Properties predicted by machine learning for known or invented materials (not calculations):

- K4RhMoO6 (C2): ML-r2SCAN shifted to the HSE06 gap direct optical absorption onset E_onset at 1 μm⁻¹ 2.28 eV
- In6Ga3Sn (R32): ML-r²SCAN intensity reflection coefficient at 650 nm 85.0 %
- ordered Ge0.75Si0.25O2 (P3221), substitutional arsenic impurity at the germanium site: ML-r2SCAN with HSE06 band edges (remark: further charges may be stable) (-/0) charge transition level below the CBM 1.88 eV
- K[B(OH)4]Cl (P4/n): ML-HSE optical polarizability 9.3 Å³ per formula unit
- MoCo (P4/mmm): ML-r²SCAN intensity reflection coefficient at 450 nm 61.3 %
- La3NSe3 (Pnma): ML-r²SCAN average LO phonon energy 30.5 meV
- MgInGa6 (P4/mmm): ML-r²SCAN avg. Im ε_inter for λ from 800 to 2500 nm 95.0
- Sm2(SeO3)2(SeO4) (C2/c): ML-r²SCAN optical polarizability 23.2 Å³ per formula unit
- NbV2Fe5C2 (Ibam): ML-r²SCAN D(EF) 0.64 per eV per atom
- Pd3Pt4 (I4/mmm): ML-r²SCAN 11 component of the elastic stiffness tensor in Voigt notation 348 GPa
- NaAl7ON7H (C2/m): ML-HSE net magnetic moment μ 0.000 μ_B/atom
- GdAgAl (Imm2): ML-r²SCAN intensity reflection coefficient at 550 nm 52.5 %
- SrPd2Bi2 (P21/m): ML-r²SCAN daylight transmission at 10 nm thickness 50.2 %
- ordered Hf0.5Ti0.5V2 (F-43m): ML-r²SCAN avg. Im ε_inter for λ from 800 to 2500 nm 43.2
- BaMg3TiN4 (Cm), substitutional niobium impurity at the titanium site, in the growth that favours it most: ML-r2SCAN with HSE06 band edges (remark: further charges may be stable) defect formation energy of the +1 charge state for EF at the valence band edge -1.46 eV
- NiMn2SnO6 (R3): ML-r2SCAN+U and HSE06 wavenumber of the highest-lying longitudinal polar phonon 651 1/cm